Formula & Theory & Closest atomic contact across the interface [Å] \\
\hline
P63/mmc LiO(10-10) on Immm LiC(101) & ML-r2SCAN+rVV10 & 1.87 \\
cation-ordered rock-salt Li$_3$NbO$_4$(100) with a fcc Pd(110) overlayer & ML-r2SCAN+rVV10 & 2.14 \\